Output of a DFT surrogate for real and hypothetical materials:

At the ML-DFT-r2SCAN level, Fr2Cd(SeO3)2 (space group R-3m, no. 166) shows a largest phonon frequency in the Brillouin zone of 816 cm^-1.
According to ML-DFT-r2SCAN, CoNiPd4 (space group Fm-3m) has a largest phonon frequency in the Brillouin zone of 246 cm^-1.
According to ML-DFT-r2SCAN, AsSn2 (space group Cmce, no. 64) has a largest phonon frequency in the Brillouin zone of 181 cm^-1.
At the ML-DFT-r2SCAN level, BaCoGe (space group P4/nmm, no. 129) shows a largest phonon frequency in the Brillouin zone of 248 cm^-1.
According to ML-DFT-r2SCAN, FeRh3 (space group Fm-3m, no. 225) has a largest phonon frequency in the Brillouin zone of 254 cm^-1.
According to ML-DFT-r2SCAN, Pr2HfS5 (space group Pnma, no. 62) has a largest phonon frequency in the Brillouin zone of 361 cm^-1.
At the ML-r2SCAN+U level, NaV(PO4)F (space group P-1, no. 2) shows a largest phonon frequency in the Brillouin zone of 1183 cm^-1.
At the ML-r2SCAN+rVV10 level, Ba2AlFeS5 (space group Pnma, no. 62) shows a largest phonon frequency in the Brillouin zone of 494 cm^-1.
According to ML-DFT-r2SCAN, CaAl2SiO3N2 (space group P2_12_12_1, no. 19) has a largest phonon frequency in the Brillouin zone of 1066 cm^-1.
At the ML-r2SCAN+rVV10 level, Ba2SiSe4 (space group Ama2, no. 40) shows a largest phonon frequency in the Brillouin zone of 431 cm^-1.
At the ML-DFT-r2SCAN level, MgGe2O5 (space group Pbam, no. 55) shows a largest phonon frequency in the Brillouin zone of 851 cm^-1.
At the ML-DFT-r2SCAN level, Dy2O2Se (space group P-3m1, no. 164) shows a largest phonon frequency in the Brillouin zone of 549 cm^-1.
At the ML-DFT-r2SCAN level, La2Pt2O7 (space group Fd-3m, no. 227) shows a largest phonon frequency in the Brillouin zone of 653 cm^-1.
At the ML-DFT-r2SCAN level, Ba4Ga6O12Te (space group I-43m) shows a largest phonon frequency in the Brillouin zone of 828 cm^-1.
According to ML-DFT-r2SCAN, LaY2SnC (space group P4/mmm, no. 123) has a largest phonon frequency in the Brillouin zone of 456 cm^-1.
According to ML-DFT-r2SCAN, Tm19Th5CdS28 (space group R-3m, no. 166) has a largest phonon frequency in the Brillouin zone of 321 cm^-1.
According to ML-r2SCAN+U, K2CdSiO4 (space group Pca2_1, no. 29) has a largest phonon frequency in the Brillouin zone of 1001 cm^-1.
According to ML-DFT-r2SCAN, Mg3ZnO4 (space group C2/m) has a largest phonon frequency in the Brillouin zone of 685 cm^-1.
At the ML-r2SCAN+rVV10 level, In8Si4Te3Se3S6 (space group Pmn2_1, no. 31) shows a largest phonon frequency in the Brillouin zone of 528 cm^-1.
At the ML-r2SCAN+U level, Sc2TeO6 (space group P4_2/mnm, no. 136) shows a largest phonon frequency in the Brillouin zone of 797 cm^-1.
At the ML-DFT-r2SCAN level, ZnSnWO6 (space group R-3m, no. 166) shows a largest phonon frequency in the Brillouin zone of 860 cm^-1.
According to ML-DFT-r2SCAN, Ti8Ga9Fe4Pd3 (space group P4/mmm) has a largest phonon frequency in the Brillouin zone of 325 cm^-1.
At the ML-r2SCAN+rVV10 level, C24H28B2CaN16O2 (space group P-1, no. 2) shows a largest phonon frequency in the Brillouin zone of 3455 cm^-1.
At the ML-DFT-r2SCAN level, Cs4FeGa3S8 (space group P1, no. 1) shows a largest phonon frequency in the Brillouin zone of 397 cm^-1.
At the ML-DFT-r2SCAN level, ZnHfF6 (space group Fm-3m, no. 225) shows a largest phonon frequency in the Brillouin zone of 675 cm^-1.
According to ML-DFT-r2SCAN, PrCaPO (space group R-3m, no. 166) has a largest phonon frequency in the Brillouin zone of 484 cm^-1.
At the ML-DFT-r2SCAN level, YCu6Si2 (space group I4/mmm, no. 139) shows a largest phonon frequency in the Brillouin zone of 389 cm^-1.
According to ML-DFT-r2SCAN, Ra3SrBiLa6 (space group C2, no. 5) has a largest phonon frequency in the Brillouin zone of 126 cm^-1.
According to ML-DFT-r2SCAN, SmPd2Bi3 (space group P6/mmm, no. 191) has a largest phonon frequency in the Brillouin zone of 158 cm^-1.
According to ML-r2SCAN+rVV10, BaTeS2 (space group P-42_1m, no. 113) has a largest phonon frequency in the Brillouin zone of 344 cm^-1.
At the ML-DFT-r2SCAN level, Cs2TcF6 (space group P-3m1, no. 164) shows a largest phonon frequency in the Brillouin zone of 609 cm^-1.
At the ML-r2SCAN+rVV10 level, Li3V4Ag9Te16 (space group P-43m, no. 215) shows a largest phonon frequency in the Brillouin zone of 314 cm^-1.